Q: What does ML-r2SCAN+U give for Na3KMn2O6 (C2/m, No. 12)?
A: The m_e* is 3.7 m0.